Machine-learning estimates, not calculations

baddeleyite-type HfO2, Te_O-Cu_i pair | ML-estimated HSE06 | binding energy of the pair in charge state +6 -1.25 eV
c-Si, Au_Si-Au_Si complex | surrogate HSE06 | neutral complex dissociation energy 1.57 eV
wurtzite AlN, extra H atom between lattice sites with the Ta-on-Al substitution as its nearest neighbour | ML-predicted HSE06 | charge-neutral pair binding energy 3.46 eV
alpha-quartz SiO2 (space group P3221), Na interstitial as a nearest neighbour of one Sr atom in place of a host Si atom | ML-predicted HSE06 | complex binding energy for total charge -1 2.69 eV